Estimates from a network trained on simulations for possibly hypothetical materials (not calculations).

Task: estimate the ML-HSE06 + SOC result for InGaAs (In fraction 0.25)/In0.6875Al0.25Ga0.0625P on InP(110) (remark: this method failed a lab check).
Answer: valence band offset (In0.25Ga0.75As relative to In0.6875Al0.25Ga0.0625P) 0.56 eV

Task: estimate the ML-LDA result for C6CoLi3Mn3Pt6 (No. 164).
Answer: bulk modulus 207 GPa

Q: What does ML-r2SCAN give for AgInMo2O8 (No. 2)?
A: The bulk modulus is 74 GPa.

Task: estimate the ML-r2SCAN+rVV10 result for Nb3Sb3SCl14O (P-1).
Answer: static dielectric constant κ 9.3

Task: estimate the ML-r2SCAN+rVV10 result for a film of K2Te(110) on SiO2(101) [I-42d] (remark: this method failed a lab check).
Answer: work per unit area to separate the interface into two free surfaces 1.53 J/m^2

Q: What does ML-r2SCAN+rVV10 with HSE06 band edges give for a Zr(0001)/ZnAl2S4(110) stack, lattice match 2 (remark: this method failed a lab check)?
A: The Schottky barrier to the conduction band is 0.76 eV.

Q: What does ML-r2SCAN give for the (120) CuS2Sn surface (No. 33)?
A: The surface energy per unit area is 0.26 J/m^2.

Task: estimate the ML-HSE06 result for Be3Cd12CuInTe17 (No. 4).
Answer: predicted VBM–CBM gap 1.45 eV